These calculated values have been blurred a little, so none is exact.

For a system consisting of Mg in place of Al or In at the interface of In0.5Al0.5As on InP(001) (1.43×10¹⁴ per cm²), the approximate hybrid DFT (HSE06) impurity energy on the In sublattice in the first atomic plane of InP, referenced to the principal interfacial site is 0.02 eV.
Within approximate PBE0, the (3-/2-) CTL above the VBM for W on Hf's site next to Y on Zr's site in HfZrO4 (Pc, an ordered alloy) comes to 5.74 eV.
Evaluating the E_bind (Al_Si′ + V_Si′ ⇌ (Al_Si–V_Si)′′, energy cost of separating the pair) for Al on Si's site next to a vacancy of Si in 3C-SiC (F-43m) (remark: Al_Si–v_Si can rearrange into a lower defect; v_Si can rearrange into a lower defect) with approximate DFT (r2SCAN) gives about -0.4 eV.
The value we adopt for the approximate DFT (r2SCAN) upper bound on the 3D migration barrier of migration of the hydrogen interstitial in monoclinic ZrO2 (P2_1/c, q = -1) is 2.37 eV.
Checked the approximate PBE0 (0/+) CTL above the VBM for the boron vacancy (VB) in BN (F-43m) and got 0.8 eV.
Modelling indium incorporated on the silicon site surrounded by 1 Ti, 2 Ge and 2 Si (plane 1, site 2) in sample 2 of Si0.5Ge0.5 contacted with amorphous Ti0.33(Si,Ge)0.67 with approximate HSE06 (VASP, unrelaxed), one finds that the energy change on segregation from the bulk is -0.44 eV.
Turning to ZrS2(0001) contacted by Hf3Ge2(110) (remark: this method failed a lab check: a barrier's change between two metals on one substrate), the approximate r2SCAN+rVV10 with HSE06 band edges Schottky barrier height for electrons amounts to about 0.1 eV.
Going by approximate DFT (r2SCAN), the ΔE_m for 3D migration for migration of the aluminum interstitial in cuprite Cu2O (Pn-3m, q = +3) (remark: r2SCAN's barrier changed by +0.39 eV from the smaller supercell to the larger, so it may not be converged in the cell's size; The lowest form's or the saddle's largest moves, in the smaller cell and then in HSE06, add up to over 0.8 Å, so HSE06's value is less sure) should be about 0.8 eV.
For reference, the approximate r2SCAN+rVV10 with HSE06 band edges conduction band discontinuity ΔE_c (positive if higher in PtS2) for the PtS2/MoO3 vdW heterojunction (remark: unreliable, as it has next to no gap) is about 2.61 eV.
The segregation energy E_seg from the In0.5Ga0.5P interior for interfacial Fe occupying Ga or In lattice sites in the In0.5Ga0.5P/GaAs(001) heterostructure (1.56·10¹⁴ at./cm²), according to approximate DFT (r2SCAN), is about 0.04 eV.
The approximate r2SCAN+rVV10 functional places the work of separation W_sep for litharge-type PbO(001) covered by Ir(111) (remark: this method failed a lab check: a work of adhesion's change between two substrates) at 1.3 J/m2.
With exchange and correlation described by approximate hybrid DFT (HSE06), the migration barrier E_m in the [1 0 0] direction for migration of the iron interstitial in ordered ferroelectric HfZrO4 (Pc, q = +3, unpaired electrons: 1) (remark: If the spin changes on the way, to 3 unpaired electrons, the barrier in r2SCAN in the smaller cell could be as low as 2.37 eV; If the spin changes on the way, to 5 unpaired electrons, the barrier in r2SCAN could be as low as 2.23 eV; If the spin changes on the way, to 5 unpaired electrons, the barrier in HSE06 could be as low as 2.06 eV) is 3.04 eV.
The approximate hybrid DFT (HSE06) prediction for the E_bind (neutral pair from neutral constituents, energy cost of separating the pair) of the sulfur–vacancy complex (SAs–VGa) in CuAu-I ordered InGaAs2 (P-4m2, compositionally ordered alloy) (remark: S_As–v_Ga(0) may not be converged; v_Ga can rearrange into a lower defect) is about 1.1 eV.
Here the conduction band discontinuity ΔE_c (positive if higher in GaP) for the GaP/Si(001) interface is given by approximate hybrid DFT (HSE06) as about 0.17 eV.
